Machine-learning estimates for materials that may not exist.

With ML-r2SCAN, we obtain for ZnNi₂Sc₂ in Immm a bulk modulus of 115 GPa.